# Values estimated by a neural network for real and hypothetical materials (not calculations)

Formula & Space group & Theory & Remark & Result \\
\hline
Zn4Ga4Fe5N5 & P2/m & ML-r2SCAN & - & Debye temperature 431 K \\
FrAg$_{2}$SbS$_{4}$ & P3$_{2}$21 & ML-r2SCAN+rVV10 & - & 11 component of the elastic stiffness tensor in Voigt notation 52 GPa \\
HfSnAu & P6$_{2}$22 & ML-r2SCAN & - & lowest bare plasma energy over all polarisations 2.4 eV \\
Ba$_{2}$CaPd$_{3}$Mn$_{4}$ & P$\bar{4}$m2 & ML-r2SCAN+rVV10 & - & lowest bare plasma energy over all polarisations 1.6 eV \\
non-crystalline tantalum titanium silicon oxide (Ti/(Ta+Ti+Si) = 0.36, Si/(Ta+Ti+Si) = 0.07) & - & ML-r2SCAN+rVV10 & a learned potential made the glass & average coordination number of the cations 5.4 \\
Ba$_{4}$Mn$_{2}$O$_{7}$ & Cmce & ML-r2SCAN+U & - & inverse volume compressibility 93 GPa \\
ZnV$_{7}$O$_{12}$ & P1 & ML-r2SCAN+U shifted to the HSE06 gap & - & ideal PCE at 0.5 μm absorber thickness (direct transitions only) 29 % \\
ScZr$_{2}$P$_{3}$ & P6$_{3}$/mmc & ML-r2SCAN & - & R at λ = 550 nm 42 % \\